All values below are estimates from a machine-learned model of what the named method would give, not calculations or measurements. Some random noise has been added.

Here the minimum segregation energy (interface minus semiconductor interior, at the most favourable site) for the TaB$_2$/Si (111) heterointerface hosting one nitrogen atom in place of a host Si atom (remark: an idealized interface) is given by ML-r2SCAN as -2.9 eV.
ML-r2SCAN predicts the segregation energy (minimum dopant energy over interface sites minus its energy within the semiconductor) for the Sc_i defect in the interfacial region of TaSi$_2$/Ge (111) (remark: an idealized interface) to be -1.8 eV.
For an extra scandium atom between lattice sites at the LaGe/Si (001) interface (remark: an idealized interface), the best-site segregation energy (interface minus semiconductor interior) at the ML-r2SCAN level of theory is -1.3 eV.
Density functional theory with ML-r2SCAN puts the segregation energy (best interface site versus semiconductor bulk, negative values favour pile-up) for an interstitial oxygen atom placed at the NiB (relaxed from COD 9008947)-on-Si (110) interface (remark: an idealized interface) at -1.3 eV.
In ML-r2SCAN, the segregation energy (negative when the best interface site is more stable than a site inside the semiconductor) associated with fluorine at an interstitial site at the buried interface of RhSi-covered SiGe (110) (remark: an idealized interface) is -1.45 eV.
With the ML-r2SCAN functional, the best-site segregation energy for one hafnium atom in an interstitial position at the interface between BaSi (relaxed from COD 2311051) and Si (001) (remark: an idealized interface) works out to about -1.42 eV.
Density functional theory with ML-r2SCAN puts the bulk-to-interface transfer energy (dopant energy at the best interface site minus that in the semiconductor) for interstitial aluminum in the interfacial region of Cu (fcc)/SiGe (110) (remark: an idealized interface) at about -2.3 eV.
In the ML-r2SCAN description of the YGa (relaxed from COD 2310244)/Ge (001) interface with interstitial aluminum (remark: an idealized interface), the segregation energy is about -3.27 eV.
Result for the HfN (rock salt)/Si (110) heterointerface hosting a single aluminum atom replacing Si (remark: an idealized interface), ML-r2SCAN level, interface segregation energy (lowest-energy interface site minus semiconductor bulk site): -1.6 eV.
The interfacial dopant segregation energy obtained with ML-r2SCAN for the NbNi$_3$/Si (001) heterointerface hosting a single tungsten interstitial (remark: an idealized interface) is -2.1 eV.
Modelling germanium on the Si sublattice at the boundary between Si (001) and a film of a-Ga$_{0.9}$Al$_{0.1}$O$_{1.5}$ (remark: an idealized interface; a learned potential made the glass) with ML-r2SCAN, one finds that the energy of segregation (dopant at the optimal interface site minus dopant in the semiconductor) is about -0.1 eV.
